strontium titanate–sodium tantalate heterointerface, coherently strained to (001)-oriented SrTiO3
functional: an ML model of a dielectric-dependent hybrid + spin-orbit coupling
remark: this method failed a lab check
hole barrier from the first layer into the second: 0.62 eV

LaPt4Ge12 [Im-3]
functional: ML-r²SCAN
resistivity at 300 K: 99 μΩ cm

Sc2TiSi2 [C2/m, No. 12]
functional: ML-r²SCAN
resistivity at 300 K: 104 μΩ cm

Ta3V3Au10 [Pmmm]
functional: ML-r²SCAN
bulk modulus: 167 GPa

CSiAs3 [Pnma, No. 62]
functional: ML-r²SCAN
bulk modulus: 32.3 GPa

(111) ZnZr2Pt surface [Fm-3m, No. 225]
functional: ML-RPBE
adsorption energy of O by RPBE: -2.43 eV

CaY2HfO6 [R3, No. 146], Ni_Hf defect
functional: ML-r²SCAN with HSE06 band edges
remark: further charges may be stable
transition level above valence band (0/-1): 2.08 eV

(110) Sb2PdS4 surface [P4/ncc, No. 130], from the bulk band edges
functional: ML-r²SCAN
ionization potential: 4.97 eV

film of rubidium fluoride (100) on lithium bromide (110), fit 3
functional: ML-r²SCAN+rVV10 with HSE06 band edges
valence offset (film less substrate): -1.75 eV

ZrTi2Ge [P42/n], (001) surface
functional: ML-r²SCAN+rVV10
work function: 4.01 eV

Ba2VN3 [Cmce], Si on N's site
functional: ML-HSE06
remark: further charges may be stable
transition level above valence band (+1/0): 0.89 eV

MnF2 [I41/amd, No. 141], manganese diffusing interstitially, ion charge: 2, path: the easiest
functional: ML-r²SCAN on a learned potential's paths
migration barrier: 0.86 eV